Estimates from a network trained on simulations for possibly hypothetical materials (not first-principles results):

With ML-r2SCAN+rVV10, we obtain for KBiO2 (space group R-3m) (at 300 K) a lattice heat diffusivity of 1.53 mm²/s.
With ML-r2SCAN+rVV10, we obtain for Lu2Bi2Te2WO13 (space group P-1) (at 300 K) a lattice heat diffusivity of 0.80 mm²/s.
With ML-r2SCAN, we obtain for YOF (space group R-3m) (at a temperature of 300 K) a lattice heat diffusivity of 2.97 mm²/s.
Calculations on GdTaO4 (space group P2/c) (at a temperature of 300 K) with ML-r2SCAN yield a lattice heat diffusivity of 2.94 mm²/s.
With ML-r2SCAN+U, we obtain for In6Mo8O9F15 (space group C2/c) (at a temperature of 300 K) a lattice heat diffusivity of 0.55 mm²/s.
Calculations on Sr2(CN2)Cl2 (space group C2/m) (at a temperature of 300 K) with ML-r2SCAN yield a lattice heat diffusivity of 2.87 mm²/s.
Calculations on CeGeO4 (space group I4_1/amd) (at a temperature of 300 K) with ML-r2SCAN yield a lattice heat diffusivity of 3.91 mm²/s.
Calculations on BaSn2O5 (space group I4/mmm) (at a temperature of 300 K) with ML-r2SCAN yield a lattice heat diffusivity of 2.28 mm²/s.
With ML-r2SCAN+rVV10, we obtain for KRhS2 (space group R-3m) (at a temperature of 300 K) a lattice heat diffusivity of 6.7 mm²/s.
With ML-r2SCAN, we obtain for Ca3(AsO4)2 (space group C2/m) (at a temperature of 300 K) a lattice heat diffusivity of 0.80 mm²/s.
Calculations on Sr4CaLa2YBiO11 (space group P-1) (at 300 K) with ML-r2SCAN yield a lattice heat diffusivity of 0.89 mm²/s.
With ML-r2SCAN+rVV10, we obtain for Ba2CaBi2 (space group P-3m1) (at a temperature of 300 K) a lattice heat diffusivity of 1.13 mm²/s.
With ML-r2SCAN+rVV10, we obtain for Cs2TeSe2 (space group Cmc21) (at 300 K) a lattice heat diffusivity of 0.52 mm²/s.
Calculations on KLaO2 (space group R-3m) (at a temperature of 300 K) with ML-r2SCAN yield a lattice heat diffusivity of 2.40 mm²/s.
With ML-r2SCAN+U+rVV10, we obtain for CsHgI3 (space group R-3m) (at a temperature of 300 K) a lattice heat diffusivity of 0.280 mm²/s.
With ML-r2SCAN+rVV10, we obtain for CaTlSe2F (space group P4/nmm) (at a temperature of 300 K) a lattice heat diffusivity of 0.98 mm²/s.
With ML-r2SCAN, we obtain for GeS2 (space group P3_221) (at a temperature of 300 K) a lattice heat diffusivity of 2.77 mm²/s.
With ML-r2SCAN+rVV10, we obtain for RbLi7Ca8Bi8 (space group I-4) (at a temperature of 300 K) a lattice heat diffusivity of 1.02 mm²/s.
Calculations on Cr2ZrGeSe6 (space group Fdd2) (at 300 K) with ML-r2SCAN+rVV10 yield a lattice heat diffusivity of 1.41 mm²/s.
With ML-r2SCAN+rVV10, we obtain for La4N2O2Se (space group C2/m) (at a temperature of 300 K) a lattice heat diffusivity of 2.73 mm²/s.
With ML-r2SCAN+rVV10, we obtain for Sr2MgSbAs (space group Cmc2_1) (at a temperature of 300 K) a lattice heat diffusivity of 2.06 mm²/s.
Calculations on Ca8Y3ScV4O24 (space group P2_1/c) (at a temperature of 300 K) with ML-r2SCAN yield a lattice heat diffusivity of 0.73 mm²/s.
Calculations on GeSi2Se6 (space group P-4n2) (at a temperature of 300 K) with ML-r2SCAN+rVV10 yield a lattice heat diffusivity of 1.76 mm²/s.
Calculations on GdMg2O2(AsO4) (space group Pnma) (at a temperature of 300 K) with ML-r2SCAN yield a lattice heat diffusivity of 1.71 mm²/s.
With ML-r2SCAN+U, we obtain for B4P2O9 (space group P-3c1) (at a temperature of 300 K) a lattice heat diffusivity of 2.20 mm²/s.
Calculations on Ca2CrVO7 (space group P21) (at 300 K) with ML-r2SCAN+U yield a lattice heat diffusivity of 0.91 mm²/s.
Calculations on SrCaGa2Si2N6 (space group P1) (at a temperature of 300 K) with ML-r2SCAN yield a lattice heat diffusivity of 3.78 mm²/s.
With ML-r2SCAN, we obtain for H3BN2 (space group P21/c) (at 300 K) a lattice heat diffusivity of 1.45 mm²/s.
With ML-r2SCAN+rVV10, we obtain for Cd4SeTe3 (space group Pmn2_1) (at a temperature of 300 K) a lattice heat diffusivity of 2.34 mm²/s.
Calculations on RbSiP2S7 (space group C2) (at a temperature of 300 K) with ML-r2SCAN yield a lattice heat diffusivity of 0.44 mm²/s.
With ML-r2SCAN+rVV10, we obtain for CsTmCdTe3 (space group Cmcm) (at a temperature of 300 K) a lattice heat diffusivity of 0.98 mm²/s.